| crystal | method | work function difference (film minus the substrate) [eV] |
|---|---|---|
| Fm-3m Cu(110)/Fm-3m TiN(100) | ML-r²SCAN+rVV10 | 1.7 |
| P4/nmm CuMnAs(001)/P-3m1 TiTe2(0001) | ML-r²SCAN+rVV10 | -0.4 |
| P4/mmm TaRu(101)/Fd-3m LaMg2(100) | ML-r²SCAN+rVV10 | 1.5 |
| Fm-3m Co2FeAl(110) on Pm-3m HfIr3(111) | ML-r²SCAN+rVV10 | -0.1 |
| P63/mmc Tl(0001)/Fm-3m Ir(111) | ML-r²SCAN+rVV10 | -2.0 |
| P63/mmc Ru(10-11)/I4/mcm Hf2Ge(101) | ML-r²SCAN+rVV10 | 1.4 |
| P4/mbm V3B2(100) on Pnma PdSi(101), fit 3 | ML-r²SCAN+rVV10 | -1.1 |
| P6/mmm HfB2(10-11)/I41/amd YSi2(103) | ML-r²SCAN+rVV10 | 0.0 |
| Pm-3m FeCo(110)/Pm-3m AuZn(110) | ML-r²SCAN+rVV10 | 0.0 |
| Cmcm VB(010)/Pnma SrRuO3(010) | ML-r²SCAN+rVV10 | -0.8 |
| P4/mmm NbIr(101)/P6/mmm ZrB2(11-20) | ML-r²SCAN+rVV10 | 0.2 |
| Pa-3 PdAs2(110) on R-3m PtCoO2(01-12), fit 2 | ML-r²SCAN+rVV10 | -0.3 |